Machine-learning estimates, not calculations

ML-predicted r2SCAN+rVV10 predicts that I4/mmm TiAl3(001) on P42/nmc HfO2(100) (remark: this method failed a lab check: work of separation) has a work of separation (WoS) of 1.67 J/m2.
ML-predicted r2SCAN+rVV10 predicts that Pnma IrGe(101) on I4/m Ga2Te5(100) (remark: this method failed a lab check: work of separation) has a work of separation (WoS) of 1.06 J/m2.
ML-predicted r2SCAN+rVV10 predicts that orthorhombic ZnGeN2(100) covered by orthorhombic Ag3PS4(100) has a work of separation (WoS) of 0.77 J/m2.
ML-predicted r2SCAN+rVV10 gives cubic SrMg(110) covered by hexagonal NbSi2(0001) a work of separation (WoS) of 1.97 J/m2.
ML-predicted r2SCAN+rVV10 predicts that hexagonal AlTi4N3(0001) covered by tetragonal ZrS(001) has a work of separation (WoS) of 2.98 J/m2.
ML-predicted r2SCAN+rVV10 predicts that I4/mmm Ba2ZnN2(110) on Imma Zn2SnO4(001) [spinel (100)] has a work of separation (WoS) of 2.2 J/m2.
ML-predicted r2SCAN+rVV10 gives hexagonal MoS2(0001) covered by tetragonal NbIr(110) (remark: this method failed a lab check: work of separation) a work of separation (WoS) of 1.83 J/m2.
ML-predicted r2SCAN+rVV10 predicts that P6/mmm FeSn(20-21) on C2/m Pt3Si(110) has a work of separation (WoS) of 2.77 J/m2.
ML-predicted r2SCAN+rVV10 gives a film of In(101) on TaC(110) (remark: this method has passed no lab check, and failed one on pairs that react) an interfacial cleavage energy of 2.52 J/m2.
ML-predicted r2SCAN+rVV10 predicts that cubic BP(100) covered by cubic ErAs(100) (remark: this method failed a lab check: work of separation) has a work of separation (WoS) of 1.72 J/m2.
ML-predicted r2SCAN+rVV10 gives cubic Ir(100) covered by trigonal Ni2In3(0001) a work of separation (WoS) of 3.46 J/m2.
ML-predicted r2SCAN+rVV10 predicts that cubic LaRh2(111) covered by cubic Sc3InN(111) has a work of separation (WoS) of 2.71 J/m2.